Estimates for ideal, clean interfaces

R-3m NaYS2(10-14) on P213 ZrOS(110) by surrogate r2SCAN+rVV10 → work of separation 0.9 J/m²
P21/c LaTaO4(100) on I4/mcm TlInSe2(110) by surrogate r2SCAN+rVV10 → work of separation 0.83 J/m²
Pb2O3(100)/Co3O4(110) interface by surrogate r2SCAN+rVV10 → work of separation 1.4 J/m²
Pm-3m NbRh3(100) on Pm-3m Ba3SnO(100) by surrogate r2SCAN+rVV10 → work of separation 2.54 J/m²
YbIn(110)/MgH2(101) interface by surrogate r2SCAN+rVV10 (remark: this method failed a lab check: work of separation) → work of separation 1.04 J/m²
Bi4Se3(0001)/Pt3Ge2(001) interface by surrogate r2SCAN+rVV10 → work of separation 0.86 J/m²
Ca2Ge(001)/SrO2(001) interface by surrogate r2SCAN+rVV10 → work of separation 1.45 J/m²
Fm-3m Ba2MgWO6(100) on Pm-3m ScF3(100) by surrogate r2SCAN+rVV10 → work of separation 1.92 J/m²